The ML-estimated room-temperature thermal conductivity of ZrGe (zirconium monogermanide) is 12 W m⁻¹ K⁻¹.
A: LiAlS$_{2}$ (lithium aluminum disulfide) has an ML-estimated room-temperature thermal conductivity of 0.138 W/(cm K).
For TmSiSe$_{3}$, the room-temperature ML-estimated thermal conductivity is 1.0 W m⁻¹ K⁻¹.